Machine-learning estimates, not calculations

With surrogate r²SCAN, we obtain for Mo hopping between interstitial positions in fluorite-type CaF2 (net charge 0) a migration barrier of 1.16 eV.
Calculations on the As-O pair (As_N–O_N) in zinc-blende BN with ML-HSE06 yield an E_bind for n-type limit, EF = Ec (positive means attraction) of 0.94 eV.
Calculations on interstitial Be next to interstitial H in hexagonal La2O3 in P-3m1 with estimated HSE06 (remark: shallow levels aren't counted) yield a transition level (3+/+) above Ev of 2.92 eV.
With ML-HSE06, we obtain for the Ag-Cd pair (Ag_In–Cd_In) in InGaZnO4 in No. 10 (alloy in an ordered configuration) an E_bind for p-type limit, EF = Ev (positive means attraction) of 0.21 eV.
Calculations on the Cl-Co pair (Cl_i–Co_i) in cubic Y2O3 with ML-HSE06 yield an E_bind for (Cl_i–Co_i)••• formed from Cl_i• + Co_i•• (positive means attraction) of -0.31 eV.
Calculations on the F-C pair (F_O–C_i) in monoclinic ZrO2 with ML-estimated HSE06 (remark: shallow levels aren't counted) yield a transition level (+/-) above Ev of 3.3 eV.
With ML-predicted HSE06, we obtain for B on Si's site next to Bi on C's site in 4H-SiC in P63mc an E_bind for n-type limit, EF = Ec (positive means attraction) of 1.01 eV.
Calculations on the N-vacancy pair (N_O–v_O) in ferroelectric orthorhombic HfO2 with ML-predicted HSE06 yield an E_bind for neutral pair from neutral constituents (positive means attraction) of 2.37 eV.
With ML-predicted HSE06, we obtain for the K-Sb pair (K_Sn–Sb_Sn) in rutile SnO2 an E_bind for p-type limit, EF = Ev (positive means attraction) of -0.08 eV.
Calculations on Hf hopping between interstitial positions in zinc-blende ZnS (triply positive) with ML-predicted HSE06 yield a migration barrier of 1.51 eV.
Calculations on the Sc-vacancy pair (Sc_In–v_In) in bixbyite In2O3 with ML-HSE06 (remark: shallow levels aren't counted) yield a donor level (+/0) above Ev of 1.02 eV.
With estimated HSE06, we obtain for the Zn-Cl pair (Zn_Al–Cl_i) in theta-Al2O3 in No. 12 (remark: shallow levels aren't counted) a donor level (+/0) above Ev of 0.87 eV.
With ML-estimated HSE06, we obtain for the Ca-Ca pair (Ca_Ti–Ca_Ti) in rutile (TiO2) (remark: shallow levels aren't counted) a donor level (+/0) below Ec of 3.06 eV.
Calculations on the Ti-W pair (Ti_Si–W_Hf) in HfSiO4 in No. 141 with surrogate HSE06 (remark: shallow levels aren't counted) yield a triple acceptor level (2-/3-) above Ev of 6.52 eV.
With ML-estimated HSE06, we obtain for the Ta-Zn pair (Ta_Hf–Zn_Hf) in ordered Hf0.5Zr0.5O2 in No. 7 (alloy in an ordered configuration) an E_bind for (Ta_Hf–Zn_Hf)′′′′′ formed from Ta_Hf′′′ + Zn_Hf′′ (positive means attraction) of -0.55 eV.
Calculations on the Ni-vacancy pair (Ni_Ge–v_Ge) in zinc-blende Si0.5Ge0.5 (alloy in an ordered configuration) with surrogate HSE06 yield an E_bind for neutral pair from neutral constituents (positive means attraction) of 1.04 eV.